These calculated values have been blurred a little, so none is exact

| Compound | Space group | System | Method | Remark | Transition level below conduction band (+3/+2) [eV] |
|---|---|---|---|---|---|
| monoclinic HfO2 | P21/c | complex of Ta at a Hf site and a N_i interstitial | approximate HSE06 | Ta_Hf–N_i can rearrange into a lower defect | 4.18 |